crystal & method & remark & conduction band offset (second layer relative to the first layer) [eV] \\
\hline
interface of In$_{0.75}$Al$_{0.25}$P$_{0.9375}$Sb$_{0.0625}$ with AlAsSb (Sb fraction 0.6875), pseudomorphic on GaSb(001) & ML-HSE06+SOC & this method failed a lab check & 0.54 \\